To the reader: each result here is what a machine-learned model estimates the named functional would give, not a calculation or measurement. Some random noise has been added.

If ML-r2SCAN is used for substitutional Sb on the Ge site at the buried interface of Ni2Ge-covered Ge(001) (remark: an idealized interface), the resulting segregation energy (best interface site versus semiconductor bulk, negative values favour pile-up) is -0.80 eV.
Within the ML-r2SCAN approximation, the best-site segregation energy (interface minus semiconductor interior) for interstitial Fe at the interface between NiSi2 and Si(110) (remark: an idealized interface) takes the value -1.5 eV.
What does ML-r2SCAN give for the segregation energy (minimum dopant energy over interface sites minus its energy within the semiconductor) of In substituting for Si placed at the Ta2Co-on-Si(001) interface (remark: an idealized interface)? -1.8 eV.
For the bulk-to-interface segregation energy of Al on a host lattice site at the interface of V3Ge on Si(001) (remark: an idealized interface), ML-r2SCAN yields -1.6 eV.
Entry for the Zn_Si substitutional defect at the interface of Nb6C5 (relaxed from COD 1536531) on Si(111) (remark: an idealized interface): ML-r2SCAN energy of segregation (dopant at the optimal interface site minus dopant in the semiconductor) = about -2.6 eV.
We consider an interstitial Nb atom placed at the In-on-Si(111) interface (remark: an idealized interface), for which the ML-r2SCAN interfacial dopant segregation energy is -0.6 eV.
Result for an extra Hf atom between lattice sites placed at the Ni3Sb-on-Si(001) interface (remark: an idealized interface), ML-r2SCAN level, solute segregation energy (energy with the dopant at its preferred interface site less that with it in the semiconductor): about -3.7 eV.
The value we adopt for the ML-r2SCAN segregation energy per atom (most stable interface position minus a position inside the semiconductor) of P on a host lattice site at the plane of contact between LaIr5 and Si(111) (remark: an idealized interface) is -1.0 eV.
Using ML-r2SCAN, we find that the dopant segregation energy (best interface site relative to the semiconductor interior, negative if the interface is preferred) for substitutional As at the interface between Zr3Cu4Si2 and Si(110) (remark: an idealized interface) is -1.08 eV.
Estimated bulk-to-interface segregation energy for a single S atom replacing Ge where Ga meets Ge(001) (remark: an idealized interface) (ML-r2SCAN): -2.7 eV.
For an interface between Nb and Si(110) containing Sn occupying one Si site (remark: an idealized interface), the ML-r2SCAN interface segregation energy (referenced to the dopant inside the semiconductor, negative if the best interface site attracts it) is about -0.19 eV.
For reference, the ML-r2SCAN segregation energy (best interface site versus semiconductor bulk, negative values favour pile-up) for an extra Cr atom between lattice sites at an interface site in the YGa6 (relaxed from COD 1523759)/Si(001) stack (remark: an idealized interface) is -0.61 eV.
The predicted minimum segregation energy (interface minus semiconductor interior, at the most favourable site) for one B atom in an interstitial position at the interface of Mo2C on SiGe(001) (remark: an idealized interface), using ML-r2SCAN, is -3.4 eV.
Modelling interstitial S at the junction of amorphous PrYO3 and Ge(001) (remark: an idealized interface; a learned potential made the glass) with ML-r2SCAN, one finds that the segregation energy (energy change on moving the dopant from inside the semiconductor to its most stable interface site) is -3.1 eV.
Within the ML-r2SCAN approximation, the interface segregation energy (lowest-energy interface site minus semiconductor bulk site) for the Mg_Si substitutional defect at the Si(110) face beneath a layer of Zn (remark: an idealized interface) takes the value about -2.9 eV.
For the interface segregation energy (referenced to the dopant inside the semiconductor, negative if the best interface site attracts it) for a single Ge atom replacing Si at an interface site in the Mo/Si(001) stack (remark: an idealized interface), the ML-r2SCAN value is 0.0 eV.
Going by ML-r2SCAN, the interfacial segregation energy (energy at the preferred interface site, taking the semiconductor interior as zero) for the Zn interstitial at the interface that Si(110) forms with WGe2 (remark: an idealized interface) should be -2.3 eV.
